According to ML-r2SCAN+rVV10, Si4H6CuN8 (No. 8) has a D_calc of 2.7 g/cc.